Calculated results with some random noise added

compound, system, theory, defect-pair binding energy for Mg_B(0) + Si_B(+1) → Mg_B–Si_B(+1) [eV]
h-BN, Mg_B substitution paired with substitutional Si on the B sublattice, approximate HSE06, 1.35